# Surrogate-model predictions for real and hypothetical materials (not simulated directly)

Task: estimate the ML-r²SCAN+rVV10 with HSE06 band edges result for the scandium nitride (100)/zinc gallate (100) heterojunction.
Answer: VBO (ScN relative to ZnGa2O4) 3.1 eV

Task: estimate the ML-r²SCAN+rVV10 with HSE06 band edges result for the KLaTe2(0001)/tetraindium tritelluride (010) heterojunction.
Answer: VBO (KLaTe2 relative to In4Te3) -0.2 eV